Estimates, from a fitted model

Columns: ML-estimated band gap [eV]; ML-estimated enthalpy of formation [eV/atom]; ML-estimated highest phonon frequency [cm⁻¹]
HgGeAg2Se4, 0.95 -0.23 281
B₀.₉₅Pd₀.₀₅As, 1.46 -0.11 736
Ca2ScMn4AsO20, 2.17 -1.84 1023
Sr₂TlCu₀.₆Co₀.₄O₅.₂₄, 1.26 -1.90 662
Sr₀.₆Eu₂.₄In₂P₄, 0.51 -1.04 299
La₆MnSn₂S₁₄, 1.92 -1.86 375
Ba4CdSn4Te3S6, 1.55 -1.26 299
Ca₀.₉₅Sr₀.₀₅La₂Ti₃O₁₀, 3.40 -3.55 835
GdIn₂IO₄ [P4/mmm], 2.74 -2.28 623
Er₀.₉₈Yb₀.₀₂TaO₄ [P2/c], 5.19 -3.58 816
Ca3LaRhO6, 2.48 -2.89 621
CuNbSCl₂, 1.10 -1.15 431
RbZnAuS₂, 2.95 -0.88 358
CuBr₃O₂, 1.67 -0.26 655
Zn₃Li₄Ge₂N₆, 3.08 -0.51 749
SnAu₂O₃F₂, 1.77 -1.07 733
Bi₃.₆₉La₀.₃₁Ti₃O₁₂ [Aea2], 3.70 -2.36 843
Ag₃KTb₂Te₅ [Cmcm], 1.24 -0.98 167
In₀.₄Al₀.₆N, 3.23 -0.98 767
Hf₀.₂₅Zr₀.₇₅Se₂O, 1.31 -1.91 577
KNa₂PO₄, 6.09 -2.52 1075
RbNa₃CeGa₃Te₈, 1.27 -0.94 244
BaSr(WO₄)₂, 4.80 -2.79 924
Sc0.15Ga0.85N, 3.51 -0.89 726
CsSn0.6Pb0.4I3, 1.31 -1.05 109
BaLa₂MgO₅, 4.97 -3.43 637
Al(ClS)₂ [Cc], 3.25 -1.17 603
Rb1.54Cu0.27Ti7.73O16, 2.89 -3.17 909
ErTaO₂.₈S₁.₂, 2.73 -3.03 723